Values estimated by a neural network for possibly hypothetical materials.

Calculations on Sc₂Zr₄Zn₃Sn in No. 115 with ML-r²SCAN yield a universal anisotropy index of 1.8.

Calculations on La₂GeSe in No. 59 with ML-r2SCAN+rVV10 yield a permittivity at 633 nm (ε1) of 6.

With ML-r2SCAN+rVV10, we obtain for amorphous Al82La13Sc5 oxynitride with 36% N (remark: a learned potential made the glass) a mean coordination of the cations of 4.6.

Calculations on Sr₄Zn in No. 221 with ML-r²SCAN yield a lowest plasmon of 6 eV.

With ML-r²SCAN, we obtain for BiTiTaO₆ in No. 1 (temperature: 300 K) a median lifetime (heat carriers) of 9 ps.

With ML-r2SCAN shifted to the HSE06 gap + spin-orbit coupling, we obtain for RbCaSbCl₆ in No. 149 an onset of direct absorption at 10 per μm of 3.9 eV.

Calculations on HfMg₉ZnGe₆N in No. 1 with ML-r²SCAN yield a magnetic moment of 0.00 μB per atom.

Calculations on Y2Ni4BiGe3 in P-4m2 with ML-r²SCAN yield a hydrostatic bulk modulus of 120 GPa.

With ML-r²SCAN, we obtain for FrHSe₂O₆F₂ in No. 15 a formation energy with spin-orbit coupling of -1.2 eV/atom.

Calculations on CdCl₃ in No. 2 with ML-r2SCAN+U+rVV10 and HSE06 yield an ionic permittivity of 3.1.

Calculations on Sc4AuC2Bi in P-6m2 with ML-r²SCAN yield a colour CIELAB (L*) of 75.

With ML-r²SCAN, we obtain for NaGaGe2O6 in C2/c a vibrational free energy (1000 K) of -201 meV/atom.

Calculations on NdGdO₃ in No. 62 with ML-r²SCAN yield a highest phonon frequency of 616 cm-1.

With ML-r2SCAN + spin-orbit coupling, we obtain for Ba2NpO2N2 in I4/mmm a conduction spin splitting of 0 meV.

With ML-r2SCAN+rVV10, we obtain for ordered CaSe₀.₈S₀.₂ in No. 71 an electron density of states mass of 0.9 m_e.

With ML-r2SCAN+rVV10, we obtain for Nb₃Si(110) (P4₂/n) on tribarium silicate (112) (I4/mcm), coincidence cell 2 an interface dipole of 3.7 eV.

Calculations on SrLa₈Cu₂Sb₁₈Au₇ in No. 38 with ML-r2SCAN+rVV10 yield a permittivity at 633 nm (ε2) of 18.

With ML-r²SCAN, we obtain for Ba₄Zn₆F₁₉ in No. 197 an interband ε2 (1 eV) of 0.25.

With ML-r²SCAN, we obtain for Gd3Pd4Ge4 in Immm a Debye temperature of 297 K.

With ML-r²SCAN, we obtain for Ta₄Nb₃Pt in No. 123 a mean sound speed of 2.5 km/s.

With ML-r²SCAN, we obtain for MgZr₂Ga₂ in No. 127 an interband ε2 (0.75 eV) of 40.

Calculations on Tl₂CS₃ in No. 12 with ML-r2SCAN + spin-orbit coupling yield a conduction spin splitting of 0 meV.

With ML-r2SCAN+U and HSE06, we obtain for BaNiF₄ in No. 36 a highest polar longitudinal frequency of 528 cm-1.

Calculations on SrLuFe₄O₇ in No. 10 with ML-r2SCAN+U yield a Poisson ratio of 0.35.

Calculations on La₆Ga₂NiIr₂W in No. 187 with ML-r²SCAN yield a size of the spin polarisation at Fermi level of 3 %.

Calculations on Ag₃MnSc₃Te₈ in No. 166 with ML-r²SCAN yield an elastic constant (C13) of 38 GPa.

Calculations on Ca₃Ir₄Ge₄ in No. 71 with ML-r²SCAN yield a cohesive energy with spin-orbit coupling of 5.0 eV/atom.

Calculations on InGeSb in No. 144 with ML-r2SCAN+rVV10 yield a reflectance (650 nm) of 55 %.

With ML-r²SCAN, we obtain for K₂CoN in No. 140 a hole mass (in the ab plane) of 6 m_e.

Calculations on SnMnCl₄ in No. 166 with ML-r2SCAN+U+rVV10 yield a distance to the next valence band of its spin of 0.19 eV.

Calculations on ScTi₂AuC in No. 123 with ML-r²SCAN yield a cohesive energy with spin-orbit coupling of 5.7 eV/atom.

Calculations on ScLaAu₄ in No. 191 with ML-r²SCAN yield an absorption of a small sphere in water (400 to 700 nm) of 23 μm²/μm³.